Wherever a method is named below, the value is a machine-learned estimate of what it would give, not a calculation or measurement. Some random noise has been added.

Going by surrogate HSE06, the interstitial trapping energy for one Fe atom in an interstitial position held at the N3V complex in Ge (Fd-3m) (remark: all defects neutral) should be 1.5 eV.
The surrogate r2SCAN data give the interfacial segregation energy for interstitial Ru at the interface that Si(110) forms with IrSi (remark: an idealized interface) as about -2.2 eV.
With exchange and correlation described by surrogate r2SCAN, the interface segregation energy for the HfIr3/Si(001) heterointerface hosting the Na_i defect (remark: an idealized interface) is about -2.05 eV.
For the work of separation after relaxation for an overlayer of Ni(001) on rutile-type RuO2(100) with H impurities at 3.6e14 cm⁻² at the buried interface (remark: not checked against measurements), the surrogate r2SCAN value is 2.4 J/m².
Applied to a defect pair in HfZrO4 with the P-on-Hf substitution next to the F_O substitutional defect, surrogate HSE06 gives the neutral complex binding energy as 1.0 eV.
We consider a single Al atom replacing Si and the Pd_Ge substitutional defect in adjacent positions in the SiGe, ordered as zinc blende (the real alloy is random) lattice (remark: all defects neutral), for which the surrogate HSE06 binding energy is about 0.7 eV.
The surrogate HSE06 functional places the pair binding energy (neutral charge states, negative if unbound) for a complex of the La_Ge substitutional defect and one O atom in an interstitial position at nearest-neighbour separation in SiGe at 1.4 eV.
Note on an interstitial S atom paired with the Mn interstitial at nearest-neighbour distance in hexagonal La2O3 (remark: all defects neutral): binding energy with surrogate HSE06 is 3.91 eV.
Going by surrogate HSE06, the defect-defect binding energy for the La_Si substitutional defect immediately neighbouring substitutional Ru in Si (Fd-3m) (remark: all defects neutral) should be 1.90 eV.
The surrogate r2SCAN prediction for the relaxed separation work of the Bi(0001)/fluorite-type ThO2(111) stack with Ti at a dose of 1.2e15 cm^-2 between the layers (remark: not checked against measurements) is 0.7 J/m2.
Note that the surrogate HSE06 pair stabilization energy (energy saved by combining two neutral defects into a neutral complex) for the nearest-neighbour configuration of Bi on the B sublattice and the W interstitial in cubic BN is 1.3 eV.
Here the pairing energy (isolated neutral defects minus neutral pair, positive if bound) for Ag on the Si sublattice next to an extra S atom between lattice sites in SiGe, ordered as zinc blende (the real alloy is random) is given by surrogate HSE06 as 1.0 eV.
Going by surrogate r2SCAN+rVV10, the work of separation for Ag(001) on anti-rutile-type Ti2N(101) with 4.1e14 C atoms per square centimetre between them (remark: this method has passed no lab check, and failed one on pairs that react) should be 2.5 J/m2.
